Estimates for ideal, clean interfaces

Re(0001) on LaInO3(100) (orthorhombic perovskite structure) by ML-estimated r2SCAN+rVV10 (remark: this method failed a lab check: a work of adhesion's change between two substrates) → work of separation W_sep 2.14 J/m^2
cubic lithium (110) grown on hexagonal hafnium (10-11) by ML-estimated r2SCAN+rVV10 → work of separation W_sep 1.81 J/m^2
Pa-3 RuSe2(100) on P4/nmm SnO(001) by ML-estimated r2SCAN+rVV10 → work of separation W_sep 0.55 J/m^2
cubic NbIr3 (110) grown on cubic iridium (100) by ML-estimated r2SCAN+rVV10 → work of separation W_sep 6 J/m^2